Surrogate-model predictions

β-Si3N4 in P63/m, Sn on Si's site next to interstitial Mn by ML-estimated HSE06 hybrid DFT → pair binding energy (neutral pair from neutral constituents, energy cost of separating the pair) 0.59 eV
rhombohedral AlLaO3, tungsten on the lanthanum site complexed with a missing lanthanum atom by ML-estimated HSE06 hybrid DFT → pair binding energy (Fermi energy at mid-gap, energy cost of separating the pair) 1.49 eV
alpha-Al2O3 in R-3c, S on O's site next to interstitial H by ML-estimated HSE06 hybrid DFT → pair binding energy (S(O)⁰ + H(i)⁻ → (S(O)-H(i))⁻, energy cost of separating the pair) 0.17 eV
InGaZnO4 in P2/m, Al on In's site next to interstitial F, an ordered alloy by estimated HSE06 hybrid DFT → pair binding energy (Al(In)⁰ + F(i)⁻ → (Al(In)-F(i))⁻, energy cost of separating the pair) 0.2 eV
monoclinic ZrHfO4 in Pc, gallium on the hafnium site complexed with copper at an interstitial site, chemically ordered alloy by ML-predicted HSE06 hybrid DFT → pair binding energy (Ga(Hf)²⁻ + Cu(i)⁻ → (Ga(Hf)-Cu(i))³⁻, energy cost of separating the pair) 0.58 eV
HfO2 in Pca21, P on O's site next to Si on Hf's site by surrogate HSE06 hybrid DFT → pair binding energy (P(O)⁻ + Si(Hf)⁰ → (P(O)-Si(Hf))⁻, energy cost of separating the pair) 1.53 eV
monoclinic Ga2O3, titanium on the gallium site complexed with interstitial gallium by ML-HSE06 hybrid DFT → pair binding energy (Ti(Ga)⁺ + Ga(i)³⁺ → (Ti(Ga)-Ga(i))⁴⁺, energy cost of separating the pair) -0.92 eV
monoclinic ZrO2, silver on the zirconium site complexed with nitrogen on the oxygen site by ML-estimated HSE06 hybrid DFT → pair binding energy (Fermi level at the host's own trapped hole's level, energy cost of separating the pair) 1.87 eV
sinoite (Si2N2O), oxygen antisite on the nitrogen site complexed with iron at an interstitial site by ML-HSE06 hybrid DFT → pair binding energy (O(N)⁻ + Fe(i)⁰ → (O(N)-Fe(i))⁻, energy cost of separating the pair) 1.44 eV
wurtzite GaN in P63mc, Mn on Ga's site next to Zn on Ga's site by ML-predicted HSE06 hybrid DFT → pair binding energy (Mn(Ga)⁻ + Zn(Ga)⁻ → (Mn(Ga)-Zn(Ga))²⁻, energy cost of separating the pair) -0.48 eV
molybdenite (MoS2) in P63/mmc, oxygen on the sulfur site complexed with interstitial molybdenum by ML-estimated HSE06 hybrid DFT → pair binding energy (neutral pair from neutral constituents, energy cost of separating the pair) 0.38 eV
diamond-cubic Ge in Fd-3m, C on Ge's site next to Pd on Ge's site by ML-estimated HSE06 hybrid DFT → pair binding energy (C(Ge)⁰ + Pd(Ge)⁻ → (C(Ge)-Pd(Ge))⁻, energy cost of separating the pair) 0.37 eV
c-In2O3, copper on the indium site complexed with zirconium on the indium site by surrogate HSE06 hybrid DFT → pair binding energy (Cu(In)⁺ + Zr(In)⁺ → (Cu(In)-Zr(In))²⁺, energy cost of separating the pair) -0.16 eV
diamond cubic Si, substitutional indium atom complexed with chlorine at an interstitial site by ML-HSE06 hybrid DFT → pair binding energy (Fermi energy at the conduction band edge, energy cost of separating the pair) 0.66 eV
wurtzite BeO in P63mc, La on Be's site next to P on Be's site by estimated HSE06 hybrid DFT → pair binding energy (neutral pair from neutral constituents, energy cost of separating the pair) 3.61 eV
3C-SiC, iodine on the carbon site complexed with oxygen on the carbon site by ML-estimated HSE06 hybrid DFT → pair binding energy (I(C)⁺ + O(C)²⁺ → (I(C)-O(C))³⁺, energy cost of separating the pair) 0.25 eV
zircon-type ZrSiO4, aluminum on the silicon site complexed with lithium on the zirconium site by ML-predicted HSE06 hybrid DFT → pair binding energy (Al(Si)⁻ + Li(Zr)⁻ → (Al(Si)-Li(Zr))²⁻, energy cost of separating the pair) 0.06 eV
cuprite Cu2O, antimony on the copper site complexed with zinc on the copper site by ML-estimated HSE06 hybrid DFT → pair binding energy (Fermi energy at mid-gap, energy cost of separating the pair) 0.04 eV
rutile SnO2 in P42/mnm, niobium on the tin site complexed with silicon on the tin site by ML-predicted HSE06 hybrid DFT → pair binding energy (Nb(Sn)⁺ + Si(Sn)⁺ → (Nb(Sn)-Si(Sn))²⁺, energy cost of separating the pair) -0.03 eV
alpha-quartz SiO2, carbon on the silicon site complexed with tellurium on the oxygen site by surrogate HSE06 hybrid DFT → pair binding energy (C(Si)⁰ + Te(O)⁰ → (C(Si)-Te(O))⁰, energy cost of separating the pair) 1.73 eV
GaSb-I, magnesium on the gallium site complexed with tellurium on the antimony site by ML-predicted HSE06 hybrid DFT → pair binding energy (Fermi energy at mid-gap, energy cost of separating the pair) 0.53 eV
cubic C in Fd-3m, substitutional aluminum atom complexed with cobalt at an interstitial site by estimated HSE06 hybrid DFT → pair binding energy (Al(C)⁻ + Co(i)⁺ → (Al(C)-Co(i))⁰, energy cost of separating the pair) 1.54 eV
zinc-blende GaAs in F-43m, Ag on Ga's site next to In on Ga's site by ML-estimated HSE06 hybrid DFT → pair binding energy (Ag(Ga)²⁻ + In(Ga)⁰ → (Ag(Ga)-In(Ga))²⁻, energy cost of separating the pair) -0.03 eV